At the ML-r2SCAN with spin–orbit coupling level, BaInGaO4 (space group No. 63) shows a r2SCAN+SOC band gap of 2.3 eV.
According to ML-r²SCAN, Ba3Sb2O8 (space group No. 166) (at 300 K) has a cutoff frequency for 50% of the phonon heat transport of 56 cm^-1.